ML estimates for materials that may not exist

When the Sn₃Au₂In₄ (100) surface (#12) is calculated with ML-DFT-r2SCAN, the WF is 4.16 eV.
We ran ML-r2SCAN+rVV10 on PbI₂ (0001) [4H polytype] on a Sr₃Sn₂O₇ (100) substrate (remark: this method failed a lab check) and found that its ideal work of separation is 0.25 J/m^2.